* Zr(0001) on CaO(001) (rock salt structure): ML-r2SCAN+rVV10 (remark: this method failed a lab check) work of interfacial separation per unit area 1.21 J m-2
* Fm-3m GeTe(111) on P63mc InN(10-10): ML-r2SCAN+rVV10 with HSE06 band edges band offset VBM(GeTe) − VBM(InN) 1.63 eV